Learned estimates of DFT results.

Q: What does ML-r²SCAN give for BaSm2F8 in C2/m?
A: The optical anisotropy Δn is 0.032.

Task: estimate the ML-HSE06 result for CoSnNbO6 in P2_12_12.
Answer: optical anisotropy Δn 0.146